Estimates for ideal, clean interfaces

Q: What does ML-r²SCAN+rVV10 give for cubic Mo3Ge(110) on top of cubic calcium(110)?
A: The work of separation is 2.5 J/m².

Task: estimate the ML-r²SCAN+rVV10 result for L10 NbIr(101) on top of cubic aluminum antimonide (111)A (remark: this method failed a lab check: work of separation).
Answer: work of separation 2.6 J/m²

Q: What does ML-r²SCAN+rVV10 give for Fm-3m Co2FeAl(110) on P-3m1 Ta2C(01-11)?
A: The work of separation is 3.9 J/m².

Task: estimate the ML-r²SCAN+rVV10 result for I4/mmm HfH2(101) on P21212 Pd7Se4(010).
Answer: work of separation 2.5 J/m²

Q: What does ML-r²SCAN+rVV10 give for fcc lead(100) on top of cubic SrN2O6(100) (remark: this method failed a lab check: work of separation)?
A: The work of separation is 0.3 J/m².

Q: What does ML-r²SCAN+rVV10 give for rhombohedral antimony(0001) on top of body-centered tetragonal indium(101)?
A: The work of separation is 0.5 J/m².

Task: estimate the ML-r²SCAN+rVV10 result for hexagonal molybdenum ditelluride (0001) on top of hexagonal copper scandium oxide (11-22).
Answer: work of separation 0.5 J/m²

Task: estimate the ML-r²SCAN+rVV10 result for hcp lutetium(10-10) on top of indium monoselenide (0001) (P63/mmc) (remark: this method failed a lab check: work of separation).
Answer: work of separation 2.3 J/m²

Q: What does ML-r²SCAN+rVV10 give for hexagonal Ti2InN(0001) on top of orthorhombic zinc germanium nitride (100) (remark: this method failed a lab check: work of separation)?
A: The work of separation is 4.1 J/m².

Task: estimate the ML-r²SCAN+rVV10 result for tetragonal tantalum dioxide (100) on top of hafnium oxide (001) (Pbca) (remark: this method failed a lab check: work of separation).
Answer: work of separation 2.1 J/m²

Task: estimate the ML-r²SCAN+rVV10 result for B2 PrMg(100) on top of cubic aluminum arsenide (110) (remark: this method failed a lab check: work of separation).
Answer: work of separation 1.9 J/m²

Task: estimate the ML-r²SCAN+rVV10 result for cubic Cu3Au(110) on top of orthorhombic disilicon dinitride oxide (100) (remark: this method failed a lab check: work of separation).
Answer: work of separation 2.2 J/m²

Q: What does ML-r²SCAN+rVV10 give for tetragonal rubidium azide (001) on top of half-Heusler LiAlGe(110)?
A: The work of separation is 0.8 J/m².

Task: estimate the ML-r²SCAN+rVV10 result for cubic Co2MnGa(111) on top of rhombohedral molybdenum diboride (10-11).
Answer: work of separation 5.1 J/m²

Q: What does ML-r²SCAN+rVV10 give for cubic boron nitride (100) on top of orthorhombic GeAsSe(001)?
A: The work of separation is 0.5 J/m².

Q: What does ML-r²SCAN+rVV10 give for R-3m RbLaSe2(10-14) on F-43m AlP(110)?
A: The work of separation is 0.5 J/m².